Crystal	Method	Remark	Φ$_{Bn}$ [eV]
ZrS$_{3}$ monolayer supported on Al(100)	ML-r2SCAN+rVV10 with HSE06 band edges	this method failed a lab check	0.11
SnSe$_{2}$ monolayer supported on HfSiS	ML-r2SCAN+rVV10 with HSE06 band edges	this method failed a lab check	0.20
monolayer GaS on Mg(10-10)	ML-r2SCAN+rVV10 with HSE06 band edges	this method failed a lab check	0.35
Bi$_{2}$Te$_{3}$ monolayer supported on Ni(111)	ML-r2SCAN+rVV10 with HSE06 band edges	this method failed a lab check	-0.73
HfSe$_{2}$ monolayer supported on TaC(100)	ML-r2SCAN+rVV10 with HSE06 band edges	this method failed a lab check	0.19
h-BN monolayer supported on As(0001)	ML-r2SCAN+rVV10 with HSE06 band edges	this method failed a lab check	3.28
ZrNCl monolayer supported on PdTe$_{2}$	ML-r2SCAN+rVV10 with HSE06 band edges	this method failed a lab check	0.28
WSi$_{2}$N$_{4}$ monolayer supported on Sb(01$\bar{1}$2)	ML-r2SCAN+rVV10 with HSE06 band edges	this method failed a lab check	1.11